Estimates, from a fitted model

# ML-estimated band gap [electron volts]; ML-estimated Young's modulus [GPa]; ML-estimated Debye temperature [K]; ML-estimated volume per atom [Å³ per atom]
YN₃W | 2.0 144 370 14.3
NaBiTe₄O₁₀ | 3.4 57 245 15.9
Ga₀.₉₅Co₀.₀₅Se | 1.9 52 229 24
RhSrBa₃Cl₆ | 1.9 35.4 189 30
Al₀.₀₉Ga₁.₉₁O₃ | 5.1 223 565 10.4
Na₀.₀₈Tl₀.₉₂VO₃ | 2.5 41.9 233 16.7
Bi₄Li₂O₇ | 2.7 60 227 15.6
Sr3P3IO10 (Pca21) | 5.9 81 379 15.6
W₂BaO₆ | 1.9 128 328 14.2
InBr₀.₈₅I₀.₁₅ | 1.9 23.4 137 33
FeAg₃K₂O₄ | 2.0 47.1 226 17.2
AlAs₀.₈Sb₀.₂ | 1.8 97 364 24
AlH₁₁Br₂O₆ | 5.8 25.2 295 11.3
Bi0.27Sb1.73Se3 (Pnma) | 1.0 37.4 174 27
TlPSSe₂ | 2.0 24.4 144 26
DyAgS2 | 2.5 63 224 23